Estimates, from a fitted model

Columns: ML-estimated band gap [eV]; ML-estimated heat of formation [eV/atom]; ML-estimated Young modulus [GPa]
Rb3In2I9 | 2.41 -1.09 13.7
Gd0.8La0.2HS | 2.23 -1.69 126
Er3Si2S8Cl | 2.99 -1.70 70
CsAl(SiSe3)2 | 2.95 -0.95 28.6
Eu2CaSi2TeP6 | 1.19 -0.93 78
O0.98S0.02Se | 3.00 -0.56 25.4
KTeAuS3 | 1.81 -0.42 28.1
NaCu0.03Cl0.97 | 7.03 -2.07 34.9
BaBiBrO2 | 3.48 -2.12 49.5
Cd0.98Ag0.02Te | 1.48 -0.49 36.7
YbBiO3 | 3.29 -2.57 133
SrScAgS3 | 2.31 -1.76 85
K3InP2 | 1.35 -0.52 28.9
SeF3.2Br0.8 | 4.41 -1.38 16.0
Sr2SmErTe5 | 1.36 -1.74 53
Mg0.03Zn0.97S | 3.66 -1.07 85
ClOBr | 2.64 -0.06 14.3
Sc0.1Ga0.9N | 3.46 -0.83 241
RbGaO2 | 4.88 -2.14 85
NaSb(HfTe3)2 | 0.54 -0.73 43.6
Al0.21Ga1.79O3 | 5.12 -2.38 225
Bi0.97Rb0.03VO4 | 2.53 -1.96 91
CsSbTe3 | 0.81 -0.48 20.0
Cu2ZnGeS2.17Se1.83 | 1.84 -0.51 81
LiBr0.7Cl0.3 | 7.58 -1.91 42.9
Bi0.32Sb0.68PO4 | 3.95 -2.06 75
Fm-3m Ba0.2Sr0.8O | 4.93 -3.01 130
WC4S7 | 2.03 0.08 15.2
Pb2CdMoO6 | 3.04 -1.59 63
Rb2Ca2Ga2Sn5S16 | 2.65 -1.02 37.4
Cs3SiSe3 | 3.02 -1.28 19.3
Mg5Ga3O9F | 5.26 -2.82 207